# ML estimates

Be(0001) on top of YF₃(001) | ML-r2SCAN+rVV10 with HSE06 band edges | electron barrier: 4.17 eV
Cu₃Au(111) on top of Al₂SiO₅(101) | ML-r2SCAN+rVV10 with HSE06 band edges | electron barrier: 3.01 eV
La(111) on top of SrO(110) | ML-r2SCAN+rVV10 with HSE06 band edges | electron barrier: 0.59 eV
Al3Sc(111) on Ca-ended CaZrO3(010) (orthorhombic perovskite structure) | ML-r2SCAN+rVV10 with HSE06 band edges | electron barrier: 1.15 eV
TiN(001) on top of LiNbO₃(112̄0) | ML-r2SCAN+rVV10 with HSE06 band edges | electron barrier: 0.77 eV
K(110) on Ti-ended PbTiO3(100) (tetragonal perovskite structure) | ML-r2SCAN+rVV10 with HSE06 band edges | electron barrier: 0.15 eV
CuPd(110) on ZnTiO3(10−14) (ilmenite structure) | ML-r2SCAN+rVV10 with HSE06 band edges | electron barrier: 1.66 eV
Cu(111) on ZrO2(101) (tetragonal zirconia structure) | ML-r2SCAN+rVV10 with HSE06 band edges | electron barrier: 1.67 eV